Approximate values from a learned model (not calculations)

[ML-r2SCAN+rVV10] Hf4SnTe5 in C2/m: ΔE_f = -0.8 eV atom⁻¹